Estimated by a model fitted to DFT

formula, method, remark, result
orthorhombic tantalum monoboride (001)/tetragonal barium hydride chloride (101) interface, ML-estimated r2SCAN+rVV10, this method failed a lab check: work of separation, work of interfacial separation 1.3 J/m²
cubic lanthanum monoselenide (100)/hexagonal molybdenum ditelluride (0001) interface, ML-estimated r2SCAN+rVV10, this method failed a lab check: work of separation, work of interfacial separation 0.8 J/m²
Pm-3m NiAl(110) on Imm2 Cu2SnTe3(010), ML-estimated r2SCAN+rVV10, -, work of interfacial separation 1.3 J/m²
indium(101) on top of rhenium trioxide (110), ML-estimated r2SCAN+rVV10, "this method has passed no lab check, and failed one on pairs that react", work of separation (WoS) 0.8 J/m²
cubic copper niobium selenide (100)/tetragonal Ba2OTe(001) interface, ML-estimated r2SCAN+rVV10, -, work of interfacial separation 0.7 J/m²
monoclinic Ni3Sn4(001)/orthorhombic silicon diselenide (010) interface, ML-estimated r2SCAN+rVV10, this method failed a lab check: work of separation, work of interfacial separation 0.5 J/m²
P63/mmc ZrNi3(10-10) on I4/mmm NbGa3(001), ML-estimated r2SCAN+rVV10, -, work of interfacial separation 3.9 J/m²
hexagonal tungsten disulfide (0001)/orthorhombic calcium titanate (100) interface, ML-estimated r2SCAN+rVV10, -, work of interfacial separation 0.3 J/m²